The numbers that follow are not calculations or measurements: all are machine-learned estimates of what the specified method would give. Some random noise has been added.

The table lists the ML-estimated r²SCAN interfacial segregation energy for an interstitial hafnium atom sitting between the C$_{49}$-TiSi$_{2}$ film and the SiGe(001) surface (remark: an idealized interface) as -2.4 eV.
In the case of the V_O–Ca_Zr complex in ZrSiO4 (zirconium silicate) (I41/amd), the E_b for neutral pair from neutral constituents (positive means attraction) from ML-estimated HSE06 is 6.8 eV.
With exchange and correlation described by ML-estimated r²SCAN, the segregation energy (best interface site versus semiconductor bulk, negative values favour pile-up) for a-Ta$_{0.6}$Si$_{0.4}$O$_{2.3}$ on Si(001) with the lithium interstitial at the interface (remark: an idealized interface; a learned potential made the glass) is -2.22 eV.
Within the ML-estimated r²SCAN approximation, the dopant segregation energy (best interface site relative to the semiconductor interior, negative if the interface is preferred) for boron occupying one Ge site at the interface that Ge(001) forms with Ni$_{3}$Si (Cu3Au type) (remark: an idealized interface) takes the value -1.6 eV.
The predicted relaxed interfacial work of separation for YTaO$_{4}$(010) covered first with 0.60 ML of boron and then with Cu(111) (remark: this method failed a lab check: a work of adhesion's change between two substrates), using ML-estimated r2SCAN+rVV10, is 0.59 J/m².
ML-estimated HSE06 pairwise binding energy for monolayer MoTe$_{2}$ with the lithium adatom sitting right next to ruthenium substituting for Te (remark: all defects neutral): 1.13 eV.
Going by ML-estimated HSE06, the association energy for neutral defects (positive = bound) for a pair made of a Mn interstitial defect and interstitial B in cubic boron arsenide (F-43m, #216) should be about 1.6 eV.
The interface segregation energy (lowest-energy interface site minus semiconductor bulk site) for the a-Hf$_{0.7}$Al$_{0.3}$O$_{1.59}$N$_{0.18}$/SiGe(001) heterointerface hosting beryllium on the Si sublattice (remark: an idealized interface; a learned potential made the glass), according to ML-estimated r²SCAN, is -1.16 eV.
For reference, the ML-estimated r²SCAN relaxed interfacial work of separation for a film of TiN(001) on Ta$_{3}$N$_{5}$(110) with chlorine at a dose of 1.2e15 cm^-2 at the interface (remark: not checked against measurements) is about 0.4 J/m².
In this work, the relaxed work of separation (cost per unit area of detaching the film, with the impurity on the more favourable face) for Au(001)/IrO$_{2}$(110) with hydrogen impurities at 1.3e15 cm⁻² between film and substrate (remark: this method has passed no lab check, and failed one on pairs that react) at the ML-estimated r2SCAN+rVV10 level is 0.6 J/m².
Q: What is the ML-estimated HSE06 binding energy Eb (energy released on pairing) for neutral defects for Mg on B's site next to interstitial Al in BN (F-43m)? A: 6.3 eV.
ML-estimated r²SCAN | the Na(110)/Sn-terminated Zr$_{2}$SnC(0001) interface after the addition of 9.7 atoms/nm² of oxygen (remark: not checked against measurements) | relaxed interfacial work of separation | 1.5 J/m²
Density functional theory with ML-estimated HSE06 puts the pair binding strength (energy by which the neutral pair lies below its separate neutral constituents) for a single tungsten adatom and an extra aluminum atom on the monolayer side by side in monolayer WSe$_{2}$ at 0.71 eV.
In this work, the binding energy of the complex (neutral defects, > 0 is attractive) for Cl at the S position complexed with Se at the S position (Cl_S–Se_S) in zincblende zinc sulfide at the ML-estimated HSE06 level is 0.7 eV.
The ML-estimated r²SCAN functional places the segregation energy (minimum dopant energy over interface sites minus its energy within the semiconductor) for a single aluminum interstitial sitting between the V$_{3}$Ge film and the SiGe(110) surface (remark: an idealized interface) at -2.48 eV.
